formula  space group  case  functional  result
Be₇O₁₁Si₂  #4  -  ML-DFT (r2SCAN)  hole mass 4.7 m_0
AsBa₁₆La₈O₄₈Sb₇  #2  La diffusion via vacancies, ion charge: 2, path: the easiest  ML-HSE06 on a learned potential's paths  E_m 2.39 eV
Mg2CaCl6  P-31m  temperature: 300  ML-r2SCAN+rVV10  κ_L (avg., isotopically pure, 300 K, r2SCAN-BTE) 3.3 W/(m K)
CaB2(HPO4)(PO4)2  P21/c  -  ML-r2SCAN+U  hole mass 13.4 m_0